Machine-learning estimates, not calculations

{"compound": "monoclinic HfO2", "system": "W at a Hf site beside substitutional Br on the O sublattice", "method": "ML-estimated HSE06", "reaction energy gain for Br_O(+3) + W_Hf(+2) → Br_O–W_Hf(+5) [eV]": -1.17}